Task: estimate the ML-r²SCAN+rVV10 shifted to the HSE06 gap result for Cs2TlInSe4 (I-42m).
Answer: onset of direct absorption at 1 per μm 2.43 eV